Machine-learning estimates for materials that may not exist.

Within an ML model of a learned potential, a-As10Ge19S27Sb10Te34 is found to have a ρ_mass of 4.54 g cm⁻³.
Within an ML model of a learned potential, a-Sc0.5Y0.37Si0.13O1.565 is found to have a ρ_mass of 4.22 g cm⁻³.